Surrogate-model predictions

[ML-HSE06] sapphire (Al2O3), Lu on the Al sublattice immediately neighbouring one Ti atom in place of a host Al atom: reaction energy gain for Lu_Al(0) + Ti_Al(0) → Lu_Al–Ti_Al(0) = 0.1 eV